# Estimates from a network trained on simulations

When hexagonal ScAs3S6 [No. 173] is calculated with ML-r2SCAN+rVV10 and r2SCAN, the largest longitudinal piezoelectric voltage constant is 83 mV m/N.
We ran ML-r2SCAN+rVV10 and r2SCAN on hexagonal W2Se3O [No. 187] and found that its largest longitudinal piezoelectric voltage constant is 10 mV m/N.
We ran ML-r²SCAN on tetragonal Mn5Ge4O18 [No. 113] and found that its largest longitudinal piezoelectric voltage constant is 1 mV m/N.
When tetragonal Ag2BeSiS4 [No. 82] is calculated with ML-r2SCAN+rVV10 and r2SCAN, the largest longitudinal piezoelectric voltage constant is 80 mV m/N.
When Sm2MoO6 [R3] is calculated with ML-r2SCAN+U and HSE06, the largest longitudinal piezoelectric voltage constant is 72 mV m/N.
We ran ML-r²SCAN on rhombohedral Ca2LaVO6 [No. 146] and found that its largest longitudinal piezoelectric voltage constant is 82 mV m/N.
When triclinic La2Bi2Te3S3 [No. 1] is calculated with ML-r2SCAN+rVV10 and r2SCAN, the largest longitudinal piezoelectric voltage constant is 86 mV m/N.
When TiTa2O6(O2) [F222] is calculated with ML-r²SCAN, the largest longitudinal piezoelectric voltage constant is 15 mV m/N.
When tetragonal MoOF4 (molybdenum oxide tetrafluoride) [No. 79] is calculated with ML-r2SCAN+rVV10 and r2SCAN, the largest longitudinal piezoelectric voltage constant is 267 mV m/N.
When orthorhombic Zn3Ti2O7 [No. 36] is calculated with ML-r2SCAN+U and HSE06, the largest longitudinal piezoelectric voltage constant is 37 mV m/N.
When La4MnSiSe6 [Cmm2] is calculated with ML-r2SCAN and HSE06, the largest longitudinal piezoelectric voltage constant is 58 mV m/N.
When hexagonal W2Se3S [No. 187] is calculated with ML-r2SCAN+rVV10 and r2SCAN, the largest longitudinal piezoelectric voltage constant is 1 mV m/N.
When orthorhombic AuAlSeS [No. 24] is calculated with ML-r²SCAN, the largest longitudinal piezoelectric voltage constant is 62 mV m/N.
When rhombohedral CaYbNBr [No. 160] is calculated with ML-r²SCAN, the largest longitudinal piezoelectric voltage constant is 33 mV m/N.
When AgInTeS [Cc] is calculated with ML-r2SCAN+rVV10 and r2SCAN, the largest longitudinal piezoelectric voltage constant is 68 mV m/N.
We ran ML-r²SCAN on rhombohedral RbCd(NO2)3 [No. 146] and found that its largest longitudinal piezoelectric voltage constant is 108 mV m/N.
When monoclinic V2Te2O9 [No. 9] is calculated with ML-r²SCAN, the largest longitudinal piezoelectric voltage constant is 143 mV m/N.
We ran ML-r²SCAN on monoclinic Ca2Si2AsP3 [No. 5] and found that its largest longitudinal piezoelectric voltage constant is 142 mV m/N.
When monoclinic Sr3Ti2VW2O13 [No. 5] is calculated with ML-r2SCAN+U and PBEsol+U, the largest longitudinal piezoelectric voltage constant is 12 mV m/N.
We ran ML-r2SCAN+U and HSE06 on triclinic CoV(P2O7)2 [No. 1] and found that its largest longitudinal piezoelectric voltage constant is 48 mV m/N.
When monoclinic K2Al2TeSe3 [No. 5] is calculated with ML-r2SCAN+rVV10 and r2SCAN, the largest longitudinal piezoelectric voltage constant is 154 mV m/N.
When monoclinic Co3AlN4 [No. 8] is calculated with ML-r²SCAN, the largest longitudinal piezoelectric voltage constant is 43 mV m/N.
We ran ML-r²SCAN on tetragonal Ag3Ga2AlSe6 [No. 82] and found that its largest longitudinal piezoelectric voltage constant is 70 mV m/N.
We ran ML-r²SCAN on tetragonal AgBS2 [No. 122] and found that its largest longitudinal piezoelectric voltage constant is 63 mV m/N.
We ran ML-r2SCAN+rVV10 and r2SCAN on tetragonal AuGaS2 [No. 122] and found that its largest longitudinal piezoelectric voltage constant is 54 mV m/N.
When trigonal NaZnAlF6 [No. 150] is calculated with ML-r²SCAN, the largest longitudinal piezoelectric voltage constant is 11 mV m/N.
We ran ML-r²SCAN on monoclinic CaLa4S7 [No. 8] and found that its largest longitudinal piezoelectric voltage constant is 70 mV m/N.
We ran ML-r²SCAN on tetragonal MgGa2SnN4 [No. 121] and found that its largest longitudinal piezoelectric voltage constant is 27 mV m/N.
When Ga7BP8 [F-43m] is calculated with ML-r²SCAN, the largest longitudinal piezoelectric voltage constant is 13 mV m/N.
When monoclinic RbBaV4Mo2O17 [No. 5] is calculated with ML-r²SCAN, the largest longitudinal piezoelectric voltage constant is 62 mV m/N.
When monoclinic TiGe2O6 [No. 8] is calculated with ML-r2SCAN+U and HSE06, the largest longitudinal piezoelectric voltage constant is 124 mV m/N.
We ran ML-r²SCAN on monoclinic Cu2ZnSiSe3S [No. 8] and found that its largest longitudinal piezoelectric voltage constant is 10 mV m/N.